Estimates, from a fitted model

Columns: ML-estimated lattice constant c [Å]; ML-estimated Debye temperature θ_D [K]; ML-estimated Young modulus [GPa]
GdCu0.6In1.4 (P63/mmc) 6.92 230 90
tetragonal Tl3GeCl5 (No. 76) 10.41 130 19
trigonal Bi2.92Pb0.019Fe0.001Te1.01Se1.73S0.32 (No. 164) 26.80 150 47
hexagonal GaRbO3 (No. 194) 10.83 280 58
tetragonal InHo2Si2 (No. 127) 4.246 290 110
CaHf2Ge2 (I4/mmm) 10.29 290 130
Na2ZrH6S6 (R-3) 11.03 250 23
Rh3S8 (R-3) 10.52 430 170
rhombohedral SmKSe2 (No. 166) 24.08 230 58
hexagonal EuH3O0.6S2.4 (No. 176) 5.74 270 42
Cu0.88Ga0.7742In0.0408Ge0.17S2 (I-42d) 11.21 340 90
AuClF10O6 (P41) 9.84 180 16
tetragonal NaEuFe4As4 (No. 123) 12.67 260 90